Rough figures, taken from calculations and perturbed at random

## GaP, interstitial Sn atom in charge state +2, zinc-blende
approximate r2SCAN results
hopping barrier for long-range diffusion (in all three dimensions): 1.49 eV

## m-HfO2, complex of a single La atom replacing Hf and F occupying one O site at nearest-neighbour separation
approximate HSE06 results
energy lowering upon pairing, F_O(+1) + La_Hf(-1) → F_O–La_Hf(0): 0.74 eV

## sapphire (Al2O3), Zn at a site normally held by Al and Cu at an interstitial site side by side
approximate HSE06 results
remark: the host may rearrange around Zn_Al–Cu_i(-2); Zn_Al–Cu_i can rearrange into a lower defect; the host may rearrange around Cu_i(-1)
binding energy (attraction positive) for Zn_Al(-1) + Cu_i(-1) → Zn_Al–Cu_i(-2): 0.17 eV

## wurtzite ZnO, missing O atom beside Cu on the Zn site
approximate HSE06 results
ε(+1/-1) − E_V: 1.62 eV

## HfZrO4 (Pc), one Sc atom in place of a host Hf atom and a vacant O site on neighbouring sites, an ordered alloy
approximate HSE06 results
ε(-2/-3) − E_V: 5.18 eV

## InGaZnO4 (P2/m), complex of Ga on the Zn site and Li replacing a Zn atom, an ordered alloy
approximate HSE06 results
defect-pair binding energy for Ga_Zn(+1) + Li_Zn(-1) → Ga_Zn–Li_Zn(0): 0.64 eV

## C (Fd-3m), mobile interstitial Fe with charge 0, diamond-cubic, unpaired electrons: 2
approximate r2SCAN results
long-range migration barrier (in all three dimensions): 1.02 eV

## zinc-blende GaAs (F-43m), vacancy of As next to interstitial H
approximate HSE06 results
remark: v_As–H_i(-2) can rearrange into a lower defect; v_As–H_i can rearrange into a lower defect; v_As can rearrange into a lower defect
binding energy (positive if they attract) (v_As(-1) + H_i(-1) → v_As–H_i(-2)): 1.87 eV